Within ML-r2SCAN, a (1 0 0) slab of CaMg2Ti2O7 (Imm2) (from the bulk band edges) is found to have an ionization potential of 5.54 eV. Within ML-r2SCAN, ordered Mg7Al0.5Ga0.5 (P-6m2) is found to have a shear modulus of 21.6 GPa. Within ML-r2SCAN, the interchange of one Ge atom and one Si atom in ordered CoGe0.25Si0.75 (P21/m) (charge: 0) is found to have an energy to exchange two nearby atoms of -0.04 eV. 1L-α-In2Se3 (octahedral In down)/TaN(100) was studied in ML-r2SCAN+rVV10 with HSE06 band edges (remark: this method failed a lab check), where its electron barrier equals -0.29 eV.